Task: estimate the ML model of the study of a defect (r2SCAN, against HSE06's band edges, with one trapped carrier's self-interaction removed) result for S substituting for O in diarsenic pentoxide (P212121) (remark: further charges may be stable).
Answer: ΔEf of the defect at midgap under optimal growth conditions for its formation 2.08 eV

Task: estimate the ML-DFT (PBEsol) result for Cr8Co3NiTe16 (C2/m).
Answer: bulk resistivity at room temperature 91 μΩ cm

Task: estimate the ML-r2SCAN+rVV10 result for melt-quenched amorphous Si16.8Bi11Al8.8O63.4 (remark: a learned potential made the glass).
Answer: mass density (ρ) 4.61 g/cc

Q: What does ML-r2SCAN meta-GGA give for FPd2Te2 (Ibam) (remark: without LO-TO splitting)?
A: The ω_max(Γ) is 303 1/cm.

Q: What does ML-r2SCAN+rVV10 give for a Na2ZnGeTe4(001) slab (I-42m)?
A: The ionisation energy is 4.28 eV.

Task: estimate the ML model of a dielectric-dependent hybrid + SOC result for the β-Al0.5In0.25Ga1.25O3/β-(AlxGa1−x)2O3 (x = 0.25) heterojunction, pseudomorphic on β-Al0.75Ga1.25O3(001) (remark: this method failed a lab check).
Answer: VBO (first layer − the second layer) 0.09 eV

Task: estimate the ML-r2SCAN+rVV10 and HSE06 result for Hg2CuH4 (Pnma).
Answer: high-frequency relative permittivity 6.86

Task: estimate the ML-r2SCAN+rVV10 result for a neutral O vacancy in Nd2BiO2 (P-3m1) (O-rich).
Answer: defect formation energy 5.95 eV

Q: What does ML-r2SCAN+U+rVV10 give for C14H26TiO20S2 (P-1)?
A: The electron effective mass is 15.3 mₑ.

Q: What does ML-HSE06 hybrid DFT give for Bi4Pt4Mo7TeO32 (P1)?
A: The estimated Eg is 1.90 eV.

Q: What does ML-r2SCAN+U give for CoGa2TiO6 (Ibca) (temperature: 300 K)?
A: The isotope-pure lattice thermal conductivity (LTC) is 8.1 W/m-K.

Q: What does an ML model of the study of adsorption in HSE06+D4 (starting from r2SCAN's structures) give for a CsLiPaCl6(10-10) slab (P-31c)?
A: The fluorine adsorption energy E_ads at the HSE06-D4 level is -0.89 eV.

Task: estimate the ML-r2SCAN+rVV10 with HSE06 band edges result for Al on Te's site in BaTe2 (I4/mmm) (remark: further charges may be stable).
Answer: transition level ε(0/-1) measured from the VBM 0.70 eV

Q: What does ML-r2SCAN+U give for Ga2W2O7(LaO3)2·H2O (C2/c)?
A: The mh is 8.0 mₑ.

Q: What does ML-HSE06 hybrid DFT give for CsBC4N4 (I41/a)?
A: The high-frequency relative permittivity is 2.18.

Q: What does ML-HSE06 hybrid DFT give for Sr4B8TeO19 (Cc)?
A: The estimated Eg is 5.66 eV.

Task: estimate the ML-HSE06 hybrid DFT result for Mg5BeSb4 (Pm).
Answer: estimated Eg 0.63 eV

Task: estimate the ML-r2SCAN+rVV10 with HSE06 band edges result for a P-on-Al antisite defect in ordered Al0.875Ga0.125P (F-43m) (remark: further charges may be stable).
Answer: transition level ε(+1/0) measured from the VBM 1.55 eV

Q: What does ML-r2SCAN+rVV10 give for SrSi2S5 (P-1)?
A: The mh is 1.84 mₑ.

Q: What does ML-r2SCAN+rVV10 give for BL ThTe2 (remark: this method failed a lab check)?
A: The work of adhesion is 0.255 J m-2.

Q: What does ML-r2SCAN with HSE06 band edges give for VPd3 deposited on Cd2SeTe (110) (remark: this method failed a lab check)?
A: The φBn is -0.10 eV.

Q: What does ML-r2SCAN meta-GGA give for Ta9V3Te12S7 (P-1)?
A: The bulk resistivity at room temperature is 209 μΩ cm.

Q: What does an ML model of a dielectric-dependent hybrid + SOC give for the SrxPb1−xSnO3 (x = 0.5)/PbHfxGe1−xO3 (x = 0.25) heterojunction, pseudomorphic on CaZrO3(001) (remark: this method failed a lab check)?
A: The VBO (first layer − the second layer) is -0.30 eV.

Task: estimate the ML-r2SCAN meta-GGA result for an Ag6Al5(110) slab (P-1).
Answer: surface formation energy 0.86 J m-2